ML estimates for real and hypothetical materials

When zirconium indium copper telluride (ZrInCu12Te10) [#139] is calculated with ML-r²SCAN, the r2SCAN plasma frequency is 2.3 eV.

We ran ML-r²SCAN on calcium nickel nitride (CaNi2N2) [#139] and found that its room-temperature resistivity is 26 μΩ cm.

We ran ML-HSE06 with spin–orbit coupling on the Al0.125Ga0.875As0.75Sb0.25–Ga0.1875In0.8125P heterointerface on GaAs(001) (remark: this method failed a lab check) and found that its conduction band offset (In0.8125Ga0.1875P relative to Al0.125Ga0.875As0.75Sb0.25) is -0.2 eV.

We ran ML-r²SCAN on the Ca-Pd-Ag compound Ca4PdAg3 [#25] and found that its intraband plasma frequency is 4.5 eV.

When Mg5Lu6O14 [P4/nmm] is calculated with ML-r²SCAN, the compression modulus is 148 GPa.

When the (103) surface of TiHf4O10 [P21] (from the bulk band edges) is calculated with ML-r²SCAN, the VBM depth below vacuum is 6.9 eV.

We ran ML-r²SCAN with HSE06 band edges on a PdCoO2 contact to F-terminated diamond (111) (remark: this method failed a lab check) and found that its φBn is 1.9 eV.

When magnesium indium phosphide (MgIn2P2) [#194] is calculated with ML-HSE06, the predicted energy gap is 0.7 eV.

When BL CuC6N6H4O2 is calculated with ML-r²SCAN+rVV10 (remark: this method failed a lab check), the W_sep is 0.26 J/m².

We ran ML-r²SCAN+rVV10 on a (1 1 0)-oriented surface of InO(OH) [#31] and found that its VBM depth below vacuum is 6.3 eV.

When monolayer PdSe2 on Td-WTe2 is calculated with ML-r²SCAN+rVV10 with HSE06 band edges (remark: this method failed a lab check), the φBn is 1.1 eV.

We ran ML-HSE06 on Fe on Mg's site in MgGeN2 [Pna21] (remark: further charges may be stable) and found that its transition level ε(+/0) measured from the VBM is 1.9 eV.